# Neural-network predictions for possibly hypothetical materials

ML-r2SCAN run on sodium gallate (space group Pna21, orthorhombic) finished: isotopically pure average lattice thermal conductivity at 300 K (r2SCAN, BTE) = 10 W/mK
ML-r2SCAN run on Al host with Mo solute at T = 700 K finished: GB segregation free energy = -0.3 eV
ML-r2SCAN run on Cs4Na4Sc3CoO12 (space group Cm, monoclinic) finished: αV/3 at 300 K = 19 ppm/K
ML-r2SCAN run on Ca-Ag compound Ca5Ag3 (space group P63/mcm, hexagonal), (10-12) face finished: electron work function = 2.9 eV